Within ML-r2SCAN with HSE06 band edges, Zr3Cu4Si2 on 3C-SiC(001) (remark: this method failed a lab check) is found to have an electron Schottky barrier of 0.29 eV. Within ML-RPBE, the (11-20) surface of K7Nb8O24 (space group R3m) is found to have a ΔE_H (RPBE) of -1.81 eV.